# Properties predicted by machine learning for possibly hypothetical materials

When the cubic BaMoO3(100)/InSe(0001) [P6_3/mmc] contact, fit 2 is calculated with ML-r2SCAN+rVV10 with HSE06 band edges (remark: this method failed a lab check), the Schottky barrier Φ_n is -0.11 eV.